Machine-learning estimates, not calculations

{"formula": "sapphire (Al2O3)", "case": "(Sc_Al–H_i) defect complex", "xc": "ML-HSE06", "E_bind for neutral pair from neutral constituents (positive means attraction) [eV]": 0.25}
{"formula": "gallium nitride GaN", "case": "(Si_Ga–K_i) defect complex", "xc": "surrogate HSE06", "E_bind for neutral pair from neutral constituents (positive means attraction) [eV]": -0.46}
{"formula": "monoclinic HfO2", "sg": "No. 14", "case": "(Cu_i–Fe_i) defect complex", "xc": "ML-HSE06", "E_bind for (Cu_i-Fe_i)[-] from Cu_i[-] + Fe_i[0] (positive means attraction) [eV]": 0.64}
{"formula": "monoclinic Ga2O3", "case": "(Ge_Ga–N_i) defect complex", "xc": "estimated HSE06", "E_bind for Fermi level in the middle of the gap (positive means attraction) [eV]": -0.28}